Surrogate-model predictions

Hf0.5Zr0.5O2 in hafnia's polar orthorhombic form, with Hf and Zr in alternate (001) planes, As on Zr's site next to Ga on Zr's site by ML-estimated HSE06 => binding energy (positive if they attract) (As_Zr(+1) + Ga_Zr(+1) → As_Zr–Ga_Zr(+2)) 0.37 eV
Rh [Fm-3m], Au migration by the vacancy mechanism, fcc, on Rh's site, paired with a vacancy of Rh by ML-predicted r2SCAN => rate-limiting migration barrier 1.78 eV
InGaZnO4 [P2/m], one As atom in place of a host Zn atom as a nearest neighbour of Sc at a site normally held by Zn, an ordered alloy by estimated HSE06 => energy gain upon As_Zn(+1) + Sc_Zn(+1) → As_Zn–Sc_Zn(+2) -0.16 eV
β-Si3N4, complex of Cd in place of one Si atom and substitutional K on the Si sublattice by ML-estimated HSE06 => binding energy of the 0 complex 1.45 eV